A fitted model's guesses for real and hypothetical materials.

Crystal, Method, Remark, Unrelaxed work of adhesion [J m⁻²]
interface between BiY and ZrO2, ML-r2SCAN, a learned potential made the glass, 2.1
"interface between Sc3Zr and ZrO2, with 7 O/nm² at the interface", ML-r2SCAN, a learned potential made the glass, 3.9
interface between MoRh and HfSiO4, ML-r2SCAN, a learned potential made the glass, 1.3
"interface between crystalline Nb3WC4 and HfSiO4, with 7 O/nm² at the interface", ML-r2SCAN, a learned potential made the glass, 1.3
interface between Fe3Sn and SiO2, ML-r2SCAN, a learned potential made the glass, 0.1
crystalline MoTiHf2 on amorphous HfO2 with 4.5 O/nm² between them, ML-r2SCAN, a learned potential made the glass, 3.5
"interface between Nb3Co and HfO2, with 7 O/nm² at the interface", ML-r2SCAN, a learned potential made the glass, 3.0
interface between largely disordered Ag3Ru and ZrO2, ML-r2SCAN, a learned potential made the glass, 1.0
interface between Sr3Mg and Al2O3, ML-r2SCAN, a learned potential made the glass, 2.5
"interface between largely disordered Tl and HfO2, with 2 O/nm² at the interface", ML-r2SCAN, a learned potential made the glass, 1.6
interface between crystalline Ni3Ir and HfO2, ML-r2SCAN, a learned potential made the glass, 1.6
CdPb on amorphous ZrO2, ML-r2SCAN, a learned potential made the glass, 0.3
Bi3Ni on amorphous Al2O3, ML-r2SCAN, a learned potential made the glass, 0.2
interface between crystalline MoScN2 and HfSiO4, ML-r2SCAN, a learned potential made the glass, 1.2
interface between MoAl and HfO2, ML-r2SCAN, a learned potential made the glass, 2.1
interface between IrMo and SiO2, ML-r2SCAN, a learned potential made the glass, 1.4
interface between Ti3Nb and HfSiO4, ML-r2SCAN, a learned potential made the glass, 3.1
crystalline HfZrN2 on amorphous ZrO2, ML-r2SCAN, a learned potential made the glass, 2.4
Rh3Mg on amorphous SiO2, ML-r2SCAN, a learned potential made the glass, 1.3
interface between TaY and SiO2, ML-r2SCAN, a learned potential made the glass, 3.0
interface between Ga3Re and SiO2, ML-r2SCAN, a learned potential made the glass, 0.2
TiZr on amorphous HfSiO4 with 7 O/nm² between them, ML-r2SCAN, a learned potential made the glass, 2.1
"interface between crystalline MoNbN2 and ZrO2, with 2 O/nm² at the interface", ML-r2SCAN, a learned potential made the glass, 3.7
interface between Tl3W and Al2O3, ML-r2SCAN, a learned potential made the glass, 0.4